Surrogate-model predictions

Task: estimate the ML-estimated r2SCAN+rVV10 result for the F-43m SiC(111)B/F-43m TmNiSb(110) interface.
Answer: work of separation W_sep 2.8 J/m2